Machine-learning estimates, not calculations

{"formula": "bixbyite diindium trioxide", "sg": "Ia-3", "case": "(Be_In + Ca_In) complex", "xc": "surrogate HSE06", "complex binding energy for Fermi level at the host's own trapped hole's level (energy cost of separating the pair) [eV]": 1.06}
{"formula": "4H-carborundum", "case": "(Pd_Si + S_C) complex", "xc": "surrogate HSE06", "remark": "shallow levels aren't counted", "(+1/0) level relative to the valence band maximum [eV]": 1.28}
{"formula": "zinc-blende GaSb", "sg": "F-43m", "case": "Ga on Sb's site next to P on Sb's site", "xc": "ML-predicted HSE06", "complex binding energy for neutral pair from neutral constituents (energy cost of separating the pair) [eV]": 0.16}
{"formula": "GaN", "sg": "P63mc", "case": "Ni migration by the interstitial mechanism, wurtzite, charge +3", "xc": "ML-predicted r²SCAN", "migration barrier [eV]": 1.5}
{"formula": "tetragonal zirconium(IV) oxide", "case": "vacancy-mediated In diffusion on the Zr sublattice, q=-5", "xc": "surrogate r²SCAN", "migration barrier [eV]": 2.77}
{"formula": "rutile TiO2", "sg": "P42/mnm", "case": "S on O's site next to interstitial Cr", "xc": "ML-estimated HSE06", "complex binding energy for Fermi level at the host's own trapped hole's level (energy cost of separating the pair) [eV]": -2.58}
{"formula": "zinc-blende InP", "sg": "F-43m", "case": "interstitial Ni next to interstitial vanadium (V, which isn't a vacancy)", "xc": "ML-estimated HSE06", "remark": "shallow levels aren't counted", "(+2/+1) level relative to the valence band maximum [eV]": 0.63}
{"formula": "carbon", "sg": "Fd-3m", "case": "(Si_C + Zn_C) complex", "xc": "ML-predicted HSE06", "remark": "shallow levels aren't counted", "(0/-1) level relative to the valence band maximum [eV]": 3.78}
{"formula": "rhombohedral yttrium oxide fluoride", "case": "migration of the Br interstitial, q=-1", "xc": "surrogate r²SCAN", "migration barrier [eV]": 1.19}
{"formula": "2H-tungsten(IV) selenide", "case": "(Na_W + Nb_W) complex", "xc": "ML-HSE06", "remark": "shallow levels aren't counted", "(+1/0) level relative to the valence band maximum [eV]": 0.06}
{"formula": "β-trisilicon tetranitride", "sg": "P63/m", "case": "(Ca_Si + Zr_Si) complex", "xc": "ML-predicted HSE06", "complex binding energy for Ca_Si^{+1} + Zr_Si^{0} -> (Ca_Si-Zr_Si)^{+1} (energy cost of separating the pair) [eV]": 0.44}
{"formula": "monoclinic hafnium(IV) oxide", "sg": "P21/c", "case": "(Nb_Hf + Cu_i) complex", "xc": "ML-estimated HSE06", "remark": "shallow levels aren't counted", "(+3/+2) level relative to the valence band maximum [eV]": 2.08}